Values estimated by a neural network for known or invented materials (not simulated directly).

Si₀.₇₇Mg₀.₂₃O₁.₇₇ glass by an ML model of a learned potential → mass density (ρ) 2.3 g cm⁻³
InZn₂AgS₄ [I4̄2m], As_S defect by ML-DD-RSH-CAM (remark: further charges may be stable) → (0/-) level relative to the valence band maximum 1.5 eV